Machine-learning estimates for known or invented materials (not simulated directly)

[ML-r2SCAN] monoclinic Mn3Cd3Fe2Bi4Sb4 (space group Pm): interband ε2 (5 eV) = 7.04
[ML-r²SCAN shifted to the HSE06 gap + SOC] monoclinic C6H16N2O6Nb2Pb (space group C2/c): estimated onset above band gap = 0.073 eV
[ML-r2SCAN] orthorhombic Hf2Ti3Ni3 (space group Pmmm): sunlight absorbed by an opaque piece = 40.8 %
[ML-r2SCAN] cubic Sr2PdNbO6 (space group Fm-3m): absorption of a small sphere in water (700 to 1350 nm) = 26.5 μm²/μm³
[ML-r2SCAN] monoclinic Ba6Ag7P4Au7 (space group C2): interband ε2 (1 eV) = 12.5
[ML-r²SCAN+rVV10] triclinic Te16H14SbN3O2 (space group P1): gap slope with pressure = -100 meV/GPa
[ML-r2SCAN] rhombohedral Ba2PbB6O12 (space group R-3c): hole Frohlich coupling = 7.1
[ML-r2SCAN] hexagonal La8Al2Au (space group P-6m2): interband ε2 (2 eV) = 23.8
[ML-r²SCAN+rVV10 with HSE06 band edges] calcium molybdate (112) (I4_1/a) on a Mg2PN3(100) (Cmc2_1) substrate: conduction offset (film less substrate) = -3.19 eV
[ML-r²SCAN+rVV10] Bi(0001) on LaOBr(001) (matlockite structure): spacing = 3.39 Å
[ML-r²SCANh] rhombohedral Mg8GaAl15O32 (space group R-3m): density = 3.65 g/cm³
[ML-r²SCAN+U+rVV10] tetragonal (NH4)2Pd3O8 (space group P4bm): estimated least direct gap slope with log volume = 0.69 eV
[ML-r2SCAN] Zr5Sc5Fe2Ag2N (space group P1): reflectance (633 nm) = 52.9 %
[ML-r2SCAN] trigonal Ba4IrO6(O2) (space group P3_121): estimated gap slope with log volume = 0.35 eV
[ML-r²SCAN+rVV10] monoclinic C14H8PdN5 (space group C2/c): volume = 11.1 Å³/atom
[ML-r²SCAN+rVV10 with HSE06 band edges] monoclinic KSrPSe4 (space group P2_1/m), Ir dopant on a P site (Ir_{P}) (remark: further charges may be stable): transition level below conduction band (+1/0) = 1.73 eV
[ML-r2SCAN] monoclinic InMo2O7F (space group P2/c): elastic constant (C44) = 49.9 GPa
[ML-r2SCAN] tetragonal MgTaCo2 (space group P4/mmm): hydrostatic bulk modulus = 123 GPa
[ML-r²SCAN and r²SCAN+rVV10] monoclinic BaCaSnTe3 (space group P2_1/m): ionic permittivity = 11.6
[ML-r²SCAN shifted to the HSE06 gap] orthorhombic Mg2AsN3 (space group Cmc2_1): direct absorption at 589 nm = 0.0 per μm
[ML-r2SCAN] Sr5YBi7Au3 (space group Pmm2): zero point energy = 15.1 meV/atom
[ML-r²SCAN+rVV10, against HSE06's band edges] tetragonal Ba4In2Te2Se5 (space group P4/mbm), vanadium dopant on an In site: defect's deepest level, from the nearer band edge = 0.92 eV
[ML-r²SCAN+rVV10] Mg4Te3S (space group R3m), at 300 K: frequency below which heat is carried (50%) = 38.7 cm-1
[ML-r²SCAN+U] NiTiF6 (space group R-3), at 300 K: lattice thermal conductivity in 100 nm grains = 4.9 W/(m K)